ML estimates.

Compound & Symmetry & Case & Theory & Remark & Result \\
\hline
HfGeCN & Imm2 & - & ML-DFT-r2SCAN & - & bulk elastic modulus 179 GPa \\
HgAu2AsO2S2 & No. 5 & - & ML-HSE06+D3 & - & estimated electronic band gap 1.85 eV \\
BP (001)–CuGa2 interface & - & - & ML-DFT-r2SCAN & - & interfacial energy σ 0.97 J/m2 \\
GaAs0.1875P0.3125Sb0.5/CdSSe (Se fraction 0.1875) interface, pseudomorphic on GaAs(001) & - & - & ML-HSE06 with spin–orbit coupling & this method failed a lab check & CBO (CdS0.8125Se0.1875 relative to GaAs0.1875P0.3125Sb0.5) -0.85 eV \\
C12H20O5 & No. 5 & - & ML-DFT-r2SCAN & - & static dielectric constant 3.63 \\
BaMoN3 & No. 12 & - & ML-DFT-r2SCAN & - & hole effective mass 2.15 m0 \\
AgMg (110) coating on MnP-type PtSi (011) & - & - & ML-r²SCAN+rVV10 & this method failed a lab check & reversible work per unit area to separate the interface into two free surfaces 2.16 J/m2 \\
Cd7CuSi4O16 & No. 82 & evaluated at temperature T = 300 K & ML-r²SCAN+U & - & phonon thermal conductivity of the isotopically pure crystal 1.74 W/m·K \\
amorphous S55Zn30B15 oxide & - & - & ML-DFT-r2SCAN & a learned potential made the glass & static dielectric constant 6.31 \\
MnPmSmZn & No. 99 & neutral vacant manganese site, Mn-rich limit & ML-DFT-r2SCAN & - & formation energy E_f 0.70 eV \\
Bi2CoS4 & No. 194 & - & ML-r²SCAN+rVV10 & - & estimated electronic band gap 0.31 eV \\
Sc3FBi & No. 63 & - & ML-DFT-r2SCAN & - & shear modulus G 35.6 GPa \\
Ba(110) on Ta2O5(111) (B-type pentoxide structure) & - & - & ML-r²SCAN+rVV10 & this method failed a lab check & reversible work per unit area to separate the interface into two free surfaces 1.67 J/m2 \\
Ba2Au5In3 & No. 115 & - & ML-DFT-r2SCAN & - & bulk elastic modulus 63 GPa \\
HfSnO3(0001) slab & No. 148 & - & ML-r²SCAN+rVV10 & - & ionization energy 5.31 eV \\
SmCoGa4(100) slab & No. 63 & - & ML-DFT-r2SCAN & - & E_ad of F using r²SCAN -1.93 eV \\